{"formula": "Cd3O2Cl2", "sg": "P21/c", "xc": "ML-HSE06", "electronic contribution to the dielectric constant": 3.9}